# A fitted model's guesses for real and hypothetical materials

| formula | symmetry | system | theory | remark | (0/-1) acceptor level above the valence band [eV] |
|---|---|---|---|---|---|
| Ca3HfTi2N6 | C2/m | Li on Ca's site | ML-r2SCAN with HSE06 band edges | further charges may be stable | 0.00 |
| YNiSb | F-43m | Si on Sb's site | ML-r2SCAN with HSE06 band edges | further charges may be stable | 0.01 |
| GeSiSb2As2 | Pnma | Sb on Ge's site | ML-HSE | further charges may be stable | 0.97 |
| AlTa3N6 | No. 206 | carbon substituting for nitrogen | ML-r2SCAN with HSE06 band edges | further charges may be stable | 0.44 |